ML-r2SCAN+rVV10 predicts that C10H12BrN5O3 (space group P2_1) has a predicted band gap of 3.20 eV.